Machine-learning estimates for possibly hypothetical materials (not simulated directly).

Calculations on Y₈SiSe₃Mo₃ in R3̄m with ML-DFT (r2SCAN) yield a hyperbolic bandwidth of 0.000 eV. Calculations on Ni₂ZnPtGe₂ in P4mm with ML-DFT (r2SCAN) yield a hyperbolic bandwidth of 0.000 eV. With ML-DFT (r2SCAN), we obtain for NiOsTe₄ in P6̄m2 a hyperbolic bandwidth of 0.000 eV. Calculations on WCoRuRh in Pmmm with ML-DFT (r2SCAN) yield a hyperbolic bandwidth of 0.000 eV. With ML-DFT (r2SCAN), we obtain for Mg3Pd4Sn in I4/mmm a hyperbolic bandwidth of 0.000 eV. Calculations on Ga₂FeMn in P4/mmm with ML-DFT (r2SCAN) yield a hyperbolic bandwidth of 0.000 eV. With ML-DFT (r2SCAN), we obtain for Zr₂Ga in I4/mmm a hyperbolic bandwidth of 0.000 eV. Calculations on Sc3RhPt2Al3 in P-62m with ML-DFT (r2SCAN) yield a hyperbolic bandwidth of 0.000 eV.